Estimates, from a fitted model

Columns: ML-estimated enthalpy of formation [eV atom⁻¹]; ML-estimated bulk modulus [GPa]; ML-estimated volume per atom [Å³]; ML-estimated Youngs modulus [GPa]; ML-estimated melting point [K]
AgLi2O3 | -1.2, 72, 9.99, 97, 996
GeRu3 | -0.09, 260, 13.72, 277, 1875
Fm-3m NdNaK2Cl6 | -2.4, 20, 29.5, 25.1, 967
In8W | 0.06, 57, 23.8, 56, 677
Dy2CaBaO5 | -3.6, 120, 15.38, 159, 2307
CeC | -0.47, 90, 18.91, 103, 2133
Gd8.98Bi0.02S6O7.5 | -3.4, 110, 17.89, 136, 2210
V2SrS6 | -1.1, 39, 21.6, 44.7, 1225
PrNaCs2Cl6 | -2.5, 20, 32.2, 26.5, 1055
Ca3As2 | -1.3, 45, 28.2, 61, 1797
La6Sm | -0.03, 29, 36.5, 39.3, 1149
Yb2In2GeSe4 | -1.1, 46, 25.9, 58, 1225
Cs4Br2O | -1.7, 14, 41.1, 15.9, 730
R-3m CuSiF6 | -2.8, 28, 11.78, 58, 761
NdAgF4 | -3.2, 80, 14.77, 71, 1147
NaAs | -0.40, 26, 24.3, 33.7, 859